Output of a DFT surrogate for materials that may not exist (not calculations):

formula  space group  system  method  κ_lat without phonon-isotope scattering [W m⁻¹ K⁻¹]
SSe  P1  temperature: 300 K  ML-r²SCAN+rVV10  1.51